Rough figures, taken from calculations and perturbed at random

cubic ZnS, Al_Zn-H_i pair; approximate HSE06; binding energy for all-neutral constituents 3.23 eV
wurtzite BeO, Li on the Be sublattice and B at a site normally held by Be on neighbouring sites; approximate HSE06; ε(0/-2) measured down from the conduction band edge 1.73 eV
HfZrO4 (Pc), single O vacancy with a vacancy on the Zr sublattice as its nearest neighbour, an ordered alloy; approximate HSE06 (remark: the host may rearrange around v_O–v_Zr(+1); the host may rearrange around v_O–v_Zr(0)); +1/0 level relative to the VBM 1 eV
monoclinic HfO2, C occupying one O site in the first coordination shell of Si occupying one Hf site; approximate HSE06; binding energy (positive if they attract) (C_O(-2) + Si_Hf(0) → C_O–Si_Hf(-2)) 1.33 eV